Rough figures, taken from calculations and perturbed at random

compound  symmetry  system  method  remark  result
wurtzite AlN  -  S on N's site next to Sc on Al's site  approximate HSE06  at or just beyond a band edge in HSE06  0/-1 level, VBM-referenced 5.88 eV
zinc-blende GaAs  -  complex of magnesium in place of one gallium atom and a missing gallium atom  approximate HSE06  Mg_Ga–v_Ga(0) can rearrange into a lower defect; the host may rearrange around Mg_Ga–v_Ga(0); Mg_Ga–v_Ga can rearrange into a lower defect  position of the 0/-2 level above the VBM 0.05 eV
alpha-Al2O3  -  substitutional N on the O site as a nearest neighbour of substitutional Si on the Al site  approximate HSE06  -  E(+1/0) − E_VBM 2.22 eV
C  Fd-3m  interstitial H  approximate HSE06  -  energy of the 0/-1 transition above the valence band top 4.21 eV
silicon  -  B on Si's site next to N on Si's site  approximate HSE06  -  transition level above valence band (0/-1) 0.9 eV
monoclinic ZrO2  -  Si_Zr-Si_Zr complex  approximate HSE06  some electrons of Si_Zr–Si_Zr(-2) may be the host's own  transition level above valence band (0/-2) 4.99 eV
rock-salt MgO  -  B_Mg-Ga_Mg complex  approximate HSE06  B_Mg–Ga_Mg(-2) has rearranged away from the named sites  thermodynamic charge transition level (0/-2) from the valence band 6.08 eV
beta-Ga2O3  C2/m  substitutional Al on the Ga sublattice next to Be substituting for Ga  approximate HSE06  -  transition level for 0/-1 relative to the VBM 1.54 eV
zinc-blende GaP  F-43m  N on P's site next to a vacancy of P  approximate HSE06  N_P–v_P(-3) can rearrange into a lower defect; N_P–v_P can rearrange into a lower defect  transition level above valence band (-1/-3) 1.99 eV
α-quartz SiO2  P3221  C on Si's site next to S on O's site  approximate HSE06  C_Si–S_O can rearrange into a lower defect  +1/0 charge-state transition energy above the VBM 1.87 eV
Hf0.5Zr0.5O2 in hafnia's polar orthorhombic form, with Hf and Zr in alternate (001) planes  -  Zr vacancy beside a F_O substitution  approximate HSE06  the host may rearrange around F_O–v_Zr(0); F_O–v_Zr can rearrange into a lower defect  E(0/-1) − E_VBM 2.28 eV
zircon, ZrSiO4  -  H interstitial as a nearest neighbour of the V_O defect  approximate HSE06  -  energy of the -1/-2 transition above the valence band top 6.03 eV
monoclinic HfO2  -  empty O lattice site as a nearest neighbour of the W_Hf substitutional defect  approximate HSE06  some electrons of W_Hf–v_O(-3) may be the host's own  location of ε(-2/-3) above the valence band edge 5.15 eV
4H-SiC  -  vacancy of Si next to interstitial H  approximate HSE06  v_Si–H_i(+1) can rearrange into a lower defect; v_Si–H_i can rearrange into a lower defect; at or just beyond a band edge in HSE06  thermodynamic charge transition level (+1/0) from the valence band -0.07 eV
2H-MoS2  P63/mmc  nearest-neighbor pair of P substituting for S and a F_S substitution  approximate HSE06  F_S–P_S(-2) has its parts in two layers; at or just beyond a band edge in HSE06  ε(-1/-2) − E_V 0.95 eV
cubic BN  -  N vacancy immediately neighbouring a single C atom replacing B  approximate HSE06  C_B–v_N can rearrange into a lower defect  energy of the +2/+1 transition above the valence band top 2.43 eV
cubic Y2O3  Ia-3  N_O substitution  approximate HSE06  -  E(+4/+2) − E_VBM 0.87 eV
bixbyite In2O3  -  C on O's site next to C on O's site  approximate HSE06  C_O–C_O(+6) may not be converged; a level of C_O–C_O may be missing  +6/+4 ionization level above the VBM 1.08 eV
zinc-blende ZnTe  -  one Al atom in place of a host Zn atom with substitutional Al on the Zn site as its nearest neighbour  approximate HSE06  -  +2/0 level, VBM-referenced 1.62 eV
rutile SnO2  P42/mnm  Ta_Sn-Zn_Sn complex  approximate HSE06  -  transition level above valence band (+1/0) 0.78 eV